Wherever a method is named below, the value is a machine-learned estimate of what it would give, not a calculation or measurement. Some random noise has been added.

Estimated HSE06 | Bi at a site normally held by Cd next to Ru at an interstitial site in zinc-blende CdTe | pair binding strength (energy by which the neutral pair lies below its separate neutral constituents) | 1.7 eV
For a pair of adjacent defects in Ge comprising Sn occupying one Ge site and the Cu-on-Ge substitution, the neutral-pair binding energy at the estimated HSE06 level of theory is -0.1 eV.
At the estimated r2SCAN level, the segregation energy per atom (most stable interface position minus a position inside the semiconductor) for interstitial Ru at the interface of YGa6 (relaxed from COD 1523759) on Ge(001) (remark: an idealized interface) is -2.3 eV.
The entry for one Sc atom in place of a host B atom next to a single Cl interstitial in cubic BN records the estimated HSE06 defect binding energy (pair and separate parts all uncharged, positive means bound) as 1.6 eV.
Within estimated HSE06, the total vacancy-dopant binding energy for a vacancy whose nearest neighbours include four Be in germanium (remark: all defects neutral) comes to 2.8 eV.
Q: What is the estimated HSE06 pair dissociation energy (energy needed to split the neutral pair into isolated neutral defects) for diamond containing the Co-on-C substitution and a single Co interstitial as nearest neighbours? A: about 5.2 eV.
The neutral-pair binding energy (positive when the pair is more stable than its separate neutral parts) for the 1NN complex of Be on the Hf sublattice with F occupying one O site in HfZrO4, according to estimated HSE06, is 5.2 eV.
The pair binding energy (neutral charge states, negative if unbound) obtained with estimated HSE06 for a complex of Sc on the B sublattice and the Si-on-As substitution at nearest-neighbour separation in BAs is about 0.65 eV.
With estimated HSE06, the total binding energy for a monovacancy with two Ga and one N substituted in its first shell in germanium (remark: all defects neutral) is 2.8 eV.
With estimated HSE06, the binding energy (cost of moving the two defects far apart, all species neutral) for an adsorbed Co atom immediately neighbouring an adsorbed S atom in monolayer MoS2 is about 2.7 eV.
Note that the estimated HSE06 pairing energy (isolated neutral defects minus neutral pair, positive if bound) for the first-neighbour pair formed by substitutional Cu on the Si site and the Cr_i defect in silicon is about 2.29 eV.
Within the estimated r2SCAN approximation, the segregation energy (dopant energy at the best interface site minus that inside the semiconductor) for interstitial Cr at the plane of contact between Er3Si5 and Si(110) (remark: an idealized interface) takes the value -2.24 eV.
We report the estimated r2SCAN interfacial dopant segregation energy for the Fe_i defect at the interface that Si(001) forms with NbN (remark: an idealized interface) as -1.56 eV.
Estimated r2SCAN+rVV10 predicts the relaxed work of separation for Rh(001) deposited over 6.1e14 C atoms per square centimetre on corundum-type Al2O3(0001) (remark: this method failed a lab check: a work of adhesion's change between two substrates) to be 1.18 J/m².
In this work, the pair binding strength (energy by which the neutral pair lies below its separate neutral constituents) for the Cr-on-W substitution as a nearest neighbour of S on the Se sublattice in monolayer WSe2 at the estimated HSE06 level is about 0.1 eV.
Our estimated HSE06 estimate of the binding energy (neutral pair relative to its separate neutral parts, positive if bound) for Hf at a site normally held by Ge and the Cd_Si substitutional defect on neighbouring sites in SiGe, ordered as zinc blende (the real alloy is random) is 0.7 eV.
For the binding energy (separated minus paired, all defects neutral) for As occupying one Si site directly beside one Br atom in place of a host Ge atom in SiGe, ordered as zinc blende (the real alloy is random), the estimated HSE06 value is 1.8 eV.
[estimated r2SCAN] The work of separation for Pb(111) in contact with rock salt-type MgO(110) across an interface containing 6.7 atoms/nm² of N (remark: not checked against measurements) is 0.1 J/m².
